Surrogate-model predictions

Calculations on P63/mmc Zr(10-11) on I-4 Ti3Ge(101) with ML-estimated r2SCAN+rVV10 yield a work of interfacial separation of 3.56 J/m².
With ML-estimated r2SCAN+rVV10, we obtain for an Y(0001) coating on M′-fergusonite-structured YTaO$_4$($\bar{1}$11) (remark: this method failed a lab check: a work of adhesion's change between two substrates) a work of separation (WoS) of 1.87 J/m².
Calculations on a R$\bar{3}$m B$_{13}$C$_2$(01$\bar{1}$2)/Im$\bar{3}$m Na(111) stack with ML-estimated r2SCAN+rVV10 yield a work of interfacial separation of 1.85 J/m².
Calculations on a Fm$\bar{3}$m Co$_2$MnGa(100)/P$\bar{3}$m1 MgBe$_2$N$_2$(10$\bar{1}$1) stack with ML-estimated r2SCAN+rVV10 (remark: this method failed a lab check: work of separation) yield a work of interfacial separation of 1.8 J/m².
With ML-estimated r2SCAN+rVV10, we obtain for a Tl(0001) coating on monazite-structured LaPO$_4$(001) (remark: this method failed a lab check: a work of adhesion's change between two substrates) a work of separation (WoS) of 0.45 J/m².
With ML-estimated r2SCAN+rVV10, we obtain for a Fm$\bar{3}$m PrH$_2$(110)/Fd$\bar{3}$m ZnAl$_2$O$_4$(100) stack (remark: this method failed a lab check: work of separation) a work of interfacial separation of 2.49 J/m².
With ML-estimated r2SCAN+rVV10, we obtain for a Fd$\bar{3}$m TiW(100) [bcc (100)]/Pnnm PtO$_2$(010) stack (remark: this method failed a lab check: work of separation) a work of interfacial separation of 5.83 J/m².
Calculations on R-3m PdCoO2(0001) on Pm-3m YbIn(100) with ML-estimated r2SCAN+rVV10 yield a work of interfacial separation of 4.91 J/m².
With ML-estimated r2SCAN+rVV10, we obtain for a P4/mmm MnPt(110)/P6$_3$/mmc Na$_3$Sb(0001) stack (remark: this method failed a lab check: work of separation) a work of interfacial separation of 1.06 J/m².
Calculations on a CuZn(110) coating on monoclinic tungsten trioxide-structured WO$_3$(010) with ML-estimated r2SCAN+rVV10 (remark: this method failed a lab check: a work of adhesion's change between two substrates) yield a work of separation (WoS) of 0.84 J/m².
Calculations on a P4$_2$/mnm SnO$_2$(100)/P$\bar{3}$m1 Cs$_2$PtC$_2$(11$\bar{2}$0) stack with ML-estimated r2SCAN+rVV10 yield a work of interfacial separation of 0.91 J/m².
With ML-estimated r2SCAN+rVV10, we obtain for Fd-3m Bi2Ru2O7(110) on F-43m TiNiSn(110) (remark: this method failed a lab check: work of separation) a work of interfacial separation of 3.17 J/m².
Calculations on Ce(001) on YF3(111) (β-YF3 structure) with ML-estimated r2SCAN+rVV10 (remark: this method failed a lab check: a work of adhesion's change between two substrates) yield a work of separation (WoS) of 1.03 J/m².
Calculations on F-43m ZnTe(100) on I-42m Cu2CdGeTe4(001) with ML-estimated r2SCAN+rVV10 yield a work of interfacial separation of 0.71 J/m².
Calculations on a Cmmm Ta$_5$B$_6$(010)/Pnma HfSi(001) stack with ML-estimated r2SCAN+rVV10 yield a work of interfacial separation of 3.75 J/m².
Calculations on a P6$_3$/mmc SrCuAs(10$\bar{1}$0)/Fd$\bar{3}$m ZnGa$_2$O$_4$(100) stack with ML-estimated r2SCAN+rVV10 yield a work of interfacial separation of 1.82 J/m².
Calculations on Fm-3m Rh2P(110) on P63/mmc SrAgP(10-10) with ML-estimated r2SCAN+rVV10 (remark: this method failed a lab check: work of separation) yield a work of interfacial separation of 1.55 J/m².
Calculations on a Cmcm Nb$_2$B$_3$(010)/P6$_3$/mmc MoSe$_2$(0001) stack with ML-estimated r2SCAN+rVV10 (remark: this method failed a lab check: work of separation) yield a work of interfacial separation of 1.44 J/m².
Calculations on a P2$_1$/c LaTaO$_4$(001)/P4/nmm CaHCl(001) stack with ML-estimated r2SCAN+rVV10 yield a work of interfacial separation of 0.39 J/m².
Calculations on a Fm$\bar{3}$m Cu(100)/Pcca BiGaO$_3$(100) stack with ML-estimated r2SCAN+rVV10 (remark: this method failed a lab check: work of separation) yield a work of interfacial separation of 1.26 J/m².
With ML-estimated r2SCAN+rVV10, we obtain for Fd-3m Fe3O4(111) on P42/mnm TaO2(100) a work of interfacial separation of 1.72 J/m².
Calculations on an I4/m Nb$_5$Se$_4$(100)/Fd$\bar{3}$m Y$_2$Ti$_2$O$_7$(110) stack with ML-estimated r2SCAN+rVV10 (remark: this method failed a lab check: work of separation) yield a work of interfacial separation of 1.1 J/m².
Calculations on a Pm$\bar{3}$n Nb$_3$Au(110)/Cmc2$_1$ Ge$_2$ON$_2$(110) stack with ML-estimated r2SCAN+rVV10 (remark: this method failed a lab check: work of separation) yield a work of interfacial separation of 3.49 J/m².
With ML-estimated r2SCAN+rVV10, we obtain for a P$\bar{6}$m2 WC(11$\bar{2}$0)/P6$_3$/mmc Mg(0001) stack a work of interfacial separation of 2.59 J/m².